To the reader: each result here is what a machine-learned model estimates the named functional would give, not a calculation or measurement. Some random noise has been added.

For the pairing energy (isolated neutral defects minus neutral pair, positive if bound) for the first-neighbour pair formed by the Ti-on-Si substitution and an interstitial Li atom in Si, the ML-HSE06 value is 1.07 eV.
For the film-substrate work of separation (including relaxation, with the impurity remaining on the surface where it is more stable) for an interface holding 1.1e15 Cl atoms per square centimetre between Sb(0001) and Mo-ended SrMoO3(001) (cubic perovskite structure) (remark: not checked against measurements), the ML-r2SCAN value is about 0.8 J/m².
Estimated pairwise binding energy for an interstitial F atom and the Hf_W substitutional defect on neighbouring sites in bulk 2H-WSe2 (remark: all defects neutral) (ML-HSE06): 0.41 eV.
The ML-r2SCAN value of the minimum segregation energy (interface minus semiconductor interior, at the most favourable site) for Bi on a host lattice site at the interface of Si(110) with an overlayer of VN (rock salt) (remark: an idealized interface) is -0.9 eV.
ML-HSE06 puts the binding energy (energy released when two neutral defects form a neutral pair) for a pair of adjacent defects in germanium comprising Cd occupying one Ge site and Ag on a host lattice site at about 1.0 eV.
In this work, the defect binding energy (pair and separate parts all uncharged, positive means bound) for Cr occupying one Ge site directly beside interstitial B in SiGe, ordered as zinc blende (the real alloy is random) at the ML-HSE06 level is about 2.85 eV.
ML-r2SCAN+rVV10 predicts the work of adhesion (energy per area to part the interface into relaxed surfaces, leaving the impurity where the energy is lower) for a layer of TiN(001) on a substrate of MnP-type NiGe(111) with B at 6.1 atoms per nm² sandwiched between them (remark: this method has passed no lab check, and failed one on pairs that react) to be 1.8 J/m2.
